Values estimated by a neural network for possibly hypothetical materials (not simulated directly):

1. Ni₄La₃Si₄ (#217): ML-r²SCAN bulk modulus B 113 GPa
2. KLiInF5 (C2/c), K and In on each other's sites, charge: 0: ML-r²SCAN close anti-site pair energy 2.51 eV